# Values estimated by a neural network for known or invented materials (not first-principles results)

crystal & symmetry & theory & ħω_p [eV] \\
\hline
Sc$_5$C$_2$ & C2/m & ML-r2SCAN & 1.70 \\
LaHf4Ga5Sn & Cm & ML-r2SCAN & 2.90 \\